Surrogate-model predictions for materials that may not exist (not simulated directly)

V(110) deposited on GaN(10−10) by ML-r²SCAN+rVV10 with HSE06 band edges => n-SBH 1.0 eV
Ni(111) deposited on Ta3N5(011) by ML-r²SCAN+rVV10 with HSE06 band edges => n-SBH 0.3 eV
Au(001) on Y2SiO5(001) (X2 oxyorthosilicate structure) by ML-r²SCAN+rVV10 with HSE06 band edges => n-SBH 4.1 eV
Pd(111) deposited on Zr-terminated CaZrO3(010) by ML-r²SCAN+rVV10 with HSE06 band edges => n-SBH 2.9 eV
CuPd(110) on Si3N4(0001) (α-silicon nitride structure) by ML-r²SCAN+rVV10 with HSE06 band edges => n-SBH 4.2 eV
In(101) deposited on Al2SiO5(101) by ML-r²SCAN+rVV10 with HSE06 band edges => n-SBH 2.4 eV
Na(110) deposited on Ti-terminated CaTiO3(010) by ML-r²SCAN+rVV10 with HSE06 band edges => n-SBH -0.1 eV
CuAu(101) on KMgF3(110) (cubic perovskite structure) by ML-r²SCAN+rVV10 with HSE06 band edges => n-SBH 3.9 eV